Properties predicted by machine learning for known or invented materials (not calculations):

Within ML-DFT (r2SCAN), amorphous Hf55Si26Ba19 oxide (remark: a learned potential made the glass) is found to have an ε(0) of 12.9.

Within ML-DFT (r2SCAN), a-LaCO (atomic ratio La:C:O = 30:67:3, 2.838 g/cm3) (remark: a learned potential made the glass) is found to have an ε(0) of 17.4.

Within ML-DFT (r2SCAN), a-NTeS (atomic ratio N:Te:S = 19:51:30) (remark: a learned potential made the glass) is found to have an ε(0) of 25.0.

amorphous Zr77H23 at 1.936 g/cm³ was studied in ML-DFT (r2SCAN) (remark: a learned potential made the glass), where its ε(0) equals 16.2.

a-Ge16.7Nb14.2O69 was studied in ML-DFT (r2SCAN) (remark: a learned potential made the glass), where its ε(0) equals 10.8.

a-GeSiS (atomic ratio Ge:Si:S = 38:16:46) was studied in ML-DFT (r2SCAN) (remark: a learned potential made the glass), where its ε(0) equals 12.5.

Within ML-DFT (r2SCAN), amorphous Pb81Zn12Ta7 oxide (remark: a learned potential made the glass) is found to have an ε(0) of 19.9.

Within ML-DFT (r2SCAN), a-Hf13.9Ti12.8Al8O65.3 (remark: a learned potential made the glass) is found to have an ε(0) of 19.4.